Neural-network predictions for possibly hypothetical materials (not simulated directly).

W₆₃Al₂₂N₁₅ glass; ML-r2SCAN meta-GGA (remark: a learned potential made the glass; the modulus is about 15% above a fully relaxed glass's); Young's modulus: 210 GPa